Machine-learning estimates, not calculations

Calculations on orthorhombic NiGe(001) on a rhombohedral RbSmSe$_2$(10$\bar{1}$1) substrate with ML-estimated r2SCAN+rVV10 (remark: this method failed a lab check: work of separation) yield a work of separation of 0.6 J/m².